Values estimated by a neural network for known or invented materials (not first-principles results).

ZrSnGa2 (Pnma, No. 62) / ML-r²SCAN / permittivity at 633 nm (ε2): 33.7